A fitted model's guesses for known or invented materials

At the ML-r²SCAN+rVV10 with HSE06 band edges level, the Pd(100)/1L-MoSi2N4 junction (remark: this method failed a lab check) shows an electron barrier of 0.50 eV.
At the ML-r²SCAN+rVV10 with HSE06 band edges level, monolayer WSi2N4 on Pd(100) (remark: this method failed a lab check) shows an electron barrier of 1.08 eV.
According to ML-r²SCAN+rVV10 with HSE06 band edges, monolayer GaSe on Pd(100) (remark: this method failed a lab check) has an electron barrier of 1.20 eV.
At the ML-r²SCAN+rVV10 with HSE06 band edges level, the Sn(100)/1L-WSSe (Se side down) junction (remark: this method failed a lab check) shows an electron barrier of 1.04 eV.
At the ML-r²SCAN+rVV10 with HSE06 band edges level, the RhTe2/1L-WS2 junction (remark: this method failed a lab check) shows an electron barrier of 1.12 eV.
At the ML-r²SCAN+rVV10 with HSE06 band edges level, the Al(110)/1L-α-In2Se3 (tetrahedral In down) junction (remark: this method failed a lab check) shows an electron barrier of 0.15 eV.
At the ML-r²SCAN+rVV10 with HSE06 band edges level, the CoSi2(111)/1L-HfSe2 junction (remark: this method failed a lab check) shows an electron barrier of 0.29 eV.
At the ML-r²SCAN+rVV10 with HSE06 band edges level, the TiSe2/1L-MoSi2N4 junction (remark: this method failed a lab check) shows an electron barrier of 1.79 eV.